Output of a DFT surrogate for possibly hypothetical materials:

CaPt6Al5 [C2/m] by ML-r2SCAN -> interband ε2 (5 eV) 6.31